Estimated by a model fitted to DFT

With ML-predicted HSE06, we obtain for the S_O-H_i complex in ferroelectric orthorhombic HfO2 (remark: shallow levels aren't counted) a ε(-1/-2) referenced to the valence band edge of 5.87 eV.